Surrogate-model predictions

MgPd(100)/MgSb2O6(100) interface by ML-r2SCAN+rVV10 (remark: this method failed a lab check: work of separation) -> work of separation 2.6 J/m^2
V3Sn(100)/LuMg(100) interface by ML-r2SCAN+rVV10 -> work of separation 3.06 J/m^2
LaCu2(10-11)/HfW2(100) interface by ML-r2SCAN+rVV10 -> work of separation 3.49 J/m^2
Na(100)/YCu5(0001) interface by ML-r2SCAN+rVV10 -> work of separation 1.36 J/m^2
Hf5Ge3(10-10)/Pt2Si(112) interface by ML-r2SCAN+rVV10 -> work of separation 4.04 J/m^2
P6/mmm YbSi2(11-20) on P21/c HfO2(11-1) by ML-r2SCAN+rVV10 (remark: this method failed a lab check: work of separation) -> work of separation 1.12 J/m^2
Ti3InN(100)/CaHBr(001) interface by ML-r2SCAN+rVV10 (remark: this method failed a lab check: work of separation) -> work of separation 0.32 J/m^2
Er(10-10)/LiGa(111) interface by ML-r2SCAN+rVV10 -> work of separation 1.8 J/m^2
C2/m ZnV2O6(201) on Fm-3m SrO(100) by ML-r2SCAN+rVV10 -> work of separation 1.16 J/m^2
ZrC(100)/W5Si3(110) interface by ML-r2SCAN+rVV10 -> work of separation 3.93 J/m^2
TiO(20-1)/CaTe(100) interface by ML-r2SCAN+rVV10 (remark: this method failed a lab check: work of separation) -> work of separation 0.72 J/m^2
BaSe(100)/Ca2Ge(100) interface by ML-r2SCAN+rVV10 -> work of separation 0.89 J/m^2
R-3m B13C2(01-12) on P-3m1 Ag2F(10-10) by ML-r2SCAN+rVV10 -> work of separation 2.9 J/m^2
K2S(111)/KCl(110) interface by ML-r2SCAN+rVV10 -> work of separation 0.27 J/m^2
P63/mmc Co(10-11) on I41/amd Sn(100) by ML-r2SCAN+rVV10 -> work of separation 2.73 J/m^2
BaPd(010)/TiSi2(010) (Cmcm) interface by ML-r2SCAN+rVV10 -> work of separation 1.51 J/m^2
SmRh(100)/Bi2Ru2O7(100) interface by ML-r2SCAN+rVV10 -> work of separation 4.46 J/m^2
Pt2Si(101)/cubic GeTe(100) interface by ML-r2SCAN+rVV10 (remark: this method failed a lab check: work of separation) -> work of separation 1.33 J/m^2
PtAl(111)/Y2SiO5(10-1) interface by ML-r2SCAN+rVV10 (remark: this method failed a lab check: work of separation) -> work of separation 1.24 J/m^2
Zr5Al3C(10-10)/OsSi(110) interface by ML-r2SCAN+rVV10 (remark: this method failed a lab check: work of separation) -> work of separation 4.22 J/m^2
Ca(100)/RuS2(100) interface by ML-r2SCAN+rVV10 (remark: this method failed a lab check: work of separation) -> work of separation 4.13 J/m^2
V3Si(100)/HfMo2(100) interface by ML-r2SCAN+rVV10 -> work of separation 5.04 J/m^2
Pmc21 InGaN2(100) [wurtzite (11-20)] on F-43m BeTe(100) by ML-r2SCAN+rVV10 -> work of separation 2.12 J/m^2
NbTe4(100)/Ti5Si4(101) interface by ML-r2SCAN+rVV10 -> work of separation 1.83 J/m^2